# ML estimates for materials that may not exist (not simulated directly)

Compound	Symmetry	System	Functional	Remark	Result
ScF3	No. 167	(02-21)-oriented surface, from the bulk band edges	ML-DFT-r2SCAN	-	VBM depth below vacuum 11.2 eV
La6TiSi7SeBr4	No. 139	-	ML-r²SCAN+D4	-	predicted bandgap energy 0.0 eV
interface of Ba0.5Ca0.5Hf0.25Sn0.75O3 with LaSc0.75Ga0.25O3 on Ba0.5Pb0.5TiO3(001)	-	-	an ML model of a dielectric-dependent hybrid+SOC	this method failed a lab check	CBO (LaGa0.25Sc0.75O3 − Ba0.5Ca0.5Hf0.25Sn0.75O3) 1.9 eV
InHf4C14O14Te3	No. 15	(021)-oriented surface	ML-r²SCAN+rVV10	-	surface energy γ 0.3 J m⁻²
NbGa3/GaSb(001) stack	-	-	ML-DFT-r2SCAN	-	interface energy 1.1 J m⁻²
BiIn2GaS6	No. 11	Si at the Ga position, in the growth that favours it most	ML-r²SCAN+rVV10 with HSE06 band edges	further charges may be stable	formation energy ΔEf with the Fermi level at the center of the bandgap -0.1 eV
NaSbO3/CaSnO3 on Sr0.5Pb0.5Hf0.5Ti0.5O3(001)	-	-	an ML model of a dielectric-dependent hybrid+SOC	this method failed a lab check	CBO (CaSnO3 − NaSbO3) 1.7 eV
IrO2/AlN(0001) stack	-	-	ML-r²SCAN with HSE06 band edges	this method failed a lab check	n-type SBH 3.8 eV
NiAg2Sn3Au3	No. 63	-	ML-DFT-r2SCAN	-	electron-phonon resistivity at 300 K 17 μΩ cm
amorphous GeO2–Al2O3 (78.8 mol% GeO2, 21.2 mol% Al2O3)	-	-	ML-DFT-r2SCAN	a learned potential made the glass	formation energy E_f -2.4 eV per atom
amorphous As27Sb20Si25Te28	-	-	ML-r²SCAN with HSE06's shift	a learned potential made the glass; this method failed a lab check	predicted optical band gap (Tauc) 0.7 eV
C6H6N2O4	No. 7	-	ML-DFT-r2SCAN	-	predicted bandgap energy 3.4 eV
Sc5ON4	No. 87	-	ML-DFT-r2SCAN	-	predicted bandgap energy 0.0 eV
(Pr,Y)Ox-inserted amorphous SiO2/HfO2 (inserted cations: 75% Pr, 25% Y)	-	-	ML-DFT-r2SCAN	a learned potential made the glass; this method failed a lab check; the HfO2 is largely crystalline	ΔVT -0.57 V
CuAu(101) coating on orthorhombic perovskite-type LaGaO3(100)	-	-	ML-r²SCAN+rVV10	this method failed a lab check	interface separation energy 1.1 J m⁻²
Ru2N	No. 58	(101)-oriented surface	ML-DFT-r2SCAN	-	surface energy γ 1.9 J m⁻²